Estimates only: a machine-learned model predicted what each named method would give, and no value below is a calculation or measurement. Some random noise has been added.

Note on the tungsten interstitial at the interface that Ge(111) forms with Tl (remark: an idealized interface): interface segregation energy with ML-predicted DFT-r2SCAN is -1.54 eV.
According to ML-predicted DFT-r2SCAN, the interfacial segregation energy (energy at the preferred interface site, taking the semiconductor interior as zero) for aluminum occupying one Si site in the interfacial region of CoSi2 (fluorite type)/Si(110) (remark: an idealized interface) equals -1.21 eV.
This section concerns the Y2Au/Si(001) heterointerface hosting the N_Si substitutional defect (remark: an idealized interface), whose segregation energy (dopant energy at the best interface site minus that inside the semiconductor) in ML-predicted DFT-r2SCAN is -3.9 eV.
The ML-predicted DFT-r2SCAN value of the interfacial dopant segregation energy for nitrogen on the Si sublattice in the interfacial region of Pt2Si/Si(110) (remark: an idealized interface) is about -0.9 eV.
As for an interface between TaNi2 and Si(111) containing zinc occupying one Si site (remark: an idealized interface), the segregation energy per dopant atom with ML-predicted DFT-r2SCAN comes out at -2.1 eV.
With exchange and correlation described by ML-predicted DFT-r2SCAN, the segregation energy (energy change on moving the dopant from inside the semiconductor to its most stable interface site) for bismuth on the Si sublattice at the junction of PdSi and SiGe(110) (remark: an idealized interface) is -1.19 eV.
With ML-predicted DFT-r2SCAN, the best-site segregation energy (interface minus semiconductor interior) for interstitial silver at the boundary between Si(111) and a film of Gd5Si3 (relaxed from COD 1533596) (remark: an idealized interface) is -2.87 eV.
Checked the ML-predicted DFT-r2SCAN best-site segregation energy for an interface between amorphous Ga0.7La0.3O1.5 and Si(001) containing the Mn_i defect (remark: an idealized interface; a learned potential made the glass) and got about 0.1 eV.
Using ML-predicted DFT-r2SCAN, we find that the interfacial segregation energy for a single scandium interstitial where W (bcc) meets Si(110) (remark: an idealized interface) is -2.6 eV.
The value we adopt for the ML-predicted DFT-r2SCAN dopant segregation energy (positive if the dopant prefers the semiconductor interior to every interface site) of the magnesium-on-Si substitution where Nb3Pt (relaxed from COD 1538015) meets Si(110) (remark: an idealized interface) is -2.9 eV.
For a single vanadium interstitial sitting between the PtSn film and the Si(111) surface (remark: an idealized interface), the bulk-to-interface transfer energy (dopant energy at the best interface site minus that in the semiconductor) expected from ML-predicted DFT-r2SCAN is -1.45 eV.
